Surrogate-model predictions

crystal & system & theory & result \\
\hline
m-HfO2 & Cd on Hf's site next to Mo on Hf's site & ML-HSE06 & complex binding energy with E_F at mid-gap 0.9 eV \\
4H-SiC & nearest-neighbor pair of an extra, interstitial Cl atom and Ga at a Si site & ML-HSE06 & energy released by the reaction Ga_Si(-1) + Cl_i(-1) → Ga_Si–Cl_i(-2) -0.14 eV \\